A fitted model's guesses (not simulated directly)

TiSiNi2O6 in P2/c / ML-r2SCAN / estimated minimum direct band gap: 2.0 eV
CsFeTc2O8 in C2/m / ML-r²SCAN+U / Fermi-level spin polarization: -100 %
Bi2SeTeI2 in Pm / ML-r²SCAN+SOC / VB spin splitting: 72.9 meV
NiF in P-4m2 / ML-r²SCAN+U+rVV10 / μ_0M: 0.01 T
AgCuSbO4 in Imma, temperature: 300 K / ML-r2SCAN / median group velocity of heat-carrying phonons: 2.0 km/s
Nb2O5 in Pmmn / ML-r²SCAN shifted to the HSE06 gap / ν_d: 23
Tm15Co20Ag13 in F-43m / ML-r2SCAN (remark: 4f moments left out) / energy advantage of parallel spin alignment over the best alternative arrangement: 3 meV per magnetic atom
CuMgNbS4 in Cmcm / ML-r2SCAN / estimated minimum direct band gap: 1.1 eV